Values estimated by a neural network for real and hypothetical materials (not first-principles results)

Formula, Symmetry, Case, Functional, Site-exchange energy for two neighboring atoms [eV]
HgS (mercury(II) sulfide), #216, "interchange of one Hg atom and one S atom, charge: 0", ML-r2SCAN+rVV10, 2.94
HfTaB2, Amm2, "B and Hf on each other's sites, charge: 0", ML-r2SCAN meta-GGA, 9.34
FeCu3, #221, "interchange of one Cu atom and one Fe atom, charge: 0", ML-r2SCAN meta-GGA, -0.12
WSe2 (tungsten(IV) selenide), #194, "interchange of one Se atom and one W atom, charge: 0", ML-r2SCAN+rVV10, 8.62
Zn9CuSb3Pd43Pt2, #38, "interchange of one Cu atom and one Pd atom, charge: 0", ML-r2SCAN meta-GGA, -0.20
InV3O9, #15, "interchange of one In atom and one V atom, charge: 0", ML-r2SCAN meta-GGA, 2.82
BaSr2ThZn2Si3, #5, "interchange of one Si atom and one Sr atom, charge: 0", ML-r2SCAN meta-GGA, 3.61
BaCa3Ni, #31, "interchange of one Ca atom and one Ni atom, charge: 0", ML-r2SCAN meta-GGA, 2.03
BeSi5As2, #115, "interchange of one As atom and one Be atom, charge: 0", ML-r2SCAN+rVV10, 1.94
Gd3Ga5O12, Ia-3d, "Ga and Gd on each other's sites, charge: 0", ML-r2SCAN meta-GGA, 2.92
Se3Al, #221, "interchange of one Se atom and one Al atom, charge: 0", ML-r2SCAN meta-GGA, 1.56
MnSn4, P3121, "Mn and Sn on each other's sites, charge: 0", ML-r2SCAN meta-GGA, 1.18